According to ML-r2SCAN, CaLa<sub>4</sub>Cu<sub>6</sub>S<sub>10</sub> (space group P-1) has a predicted derivative of the band gap with respect to ln V of 0.3 eV.